Rough figures, taken from calculations and perturbed at random

An O self-interstitial neighboring a Si substitutional on Ga in IGZO (InGaZnO4) in #10 (ordered arrangement of the alloy atoms) was studied in approximate HSE06, where its charge-state transition level (+1/-1) under the CBM equals 1.03 eV.
A Mg substitutional on Al neighboring a Ge substitutional on Al in wurtzite aluminum nitride in #186 was studied in approximate HSE06, where its charge-state transition level (+1/0) under the CBM equals 4.99 eV.
A N self-interstitial in wurtzite gallium nitride was studied in approximate HSE06, where its charge-state transition level (+1/0) under the CBM equals 0.55 eV.
Within approximate HSE06, a Ge substitutional on Ga neighboring a C substitutional on O in monoclinic gallium oxide (remark: C_O–Ge_Ga(+5) may not be converged; the host may rearrange around C_O–Ge_Ga(+5)) is found to have a charge-state transition level (+5/+1) under the CBM of 2.89 eV.
A Hf monovacancy in hafnium silicate (HfSiO4) in #141 was studied in approximate HSE06 (remark: the host may rearrange around v_Hf(+1)), where its charge-state transition level (+1/0) under the CBM equals 6.68 eV.
An interstitial O atom neighboring an interstitial N atom in 4H-silicon carbide in #186 was studied in approximate HSE06 (remark: N_i–O_i can rearrange into a lower defect; the host may rearrange around N_i–O_i(+1)), where its charge-state transition level (+2/+1) under the CBM equals 2.59 eV.
An O monovacancy neighboring an Y substitutional on Zr in HZO (HfZrO4) in #7 (ordered arrangement of the alloy atoms) was studied in approximate HSE06, where its charge-state transition level (+1/0) under the CBM equals 1.56 eV.
Within approximate HSE06, a Sr monovacancy neighboring a F substitutional on O in antiferrodistortive strontium titanate (remark: sensitive to the host's soft mode; the perfect host can distort, which the reference lacks; the host may rearrange around F_O–v_Sr(+2); a lower state of F_O–v_Sr(+2) may be missing) is found to have a charge-state transition level (+2/-1) under the CBM of 2.51 eV.